Predictions of a model fitted to DFT for known or invented materials (not first-principles results)

At the ML-HSE06 level, rhombohedral Lu2 O12 S3 [R-3c] shows an electronic permittivity of 2.29.
At the ML-r2SCAN level, (PbO)<sub>0.86</sub>(SrO)<sub>0.07</sub>(SiO<sub>2</sub>)<sub>0.07</sub> glass (remark: a learned potential made the glass) shows a static dielectric constant of 18.2.